Surrogate-model predictions

rock-salt tantalum carbide, diffusion of the Zr_C-V_C complex by ML-predicted r²SCAN => migration barrier 6.04 eV